Estimates, from a fitted model

Columns: ML-estimated atomic volume [Å³/atom]; ML-estimated formation enthalpy [eV/atom]; ML-estimated highest phonon frequency [cm⁻¹]
FeBe2RbO3F2 13.3, -2.69, 1068
BiGe2 25, 0.03, 193
CoH2CSClO3 13.2, -1.01, 2976
ZrCs2I6 44, -1.47, 185
TiMn2C8I8O4F6 (Immm) 25, -1.03, 1539
Rb2GeC6O15 13.7, -1.65, 1756
Li5PSeO4 11.4, -2.32, 981
Pt2Sb 17.7, -0.36, 190